{"compound": "Fe2RhLa8", "space_group": "Immm", "method": "ML-r2SCAN", "ω_p [eV]": 2.20}
{"compound": "Mg6Pd11Au2", "space_group": "Pm", "method": "ML-r2SCAN", "ω_p [eV]": 4.45}
{"compound": "HgZr2CeN", "space_group": "P4/mmm", "method": "ML-r2SCAN", "ω_p [eV]": 3.10}
{"compound": "SnNiSe4", "space_group": "C2/m", "method": "ML-r2SCAN+rVV10", "ω_p [eV]": 1.38}